Machine-learning estimates, not calculations

Imm2 Cu2GeTe3(010) on R-3 Mo3Te4(01-12) by surrogate r2SCAN+rVV10 => work of separation (WoS) 0.49 J/m^2